Within ML-r2SCAN with HSE06 band edges, 3C-SiC(001) covered by V₂AlC (remark: this method failed a lab check) is found to have an electron barrier of 0.3 eV.
Within ML-r2SCAN with HSE06 band edges, InAs(001) covered by ZrRh₃ (remark: this method failed a lab check) is found to have an electron barrier of -0.3 eV.
Si(001) covered by Mo₂B was studied in ML-r2SCAN with HSE06 band edges (remark: this method failed a lab check), where its electron barrier equals 0.5 eV.
GaP(001) covered by Zr₂Ag was studied in ML-r2SCAN with HSE06 band edges (remark: this method failed a lab check), where its electron barrier equals 1.0 eV.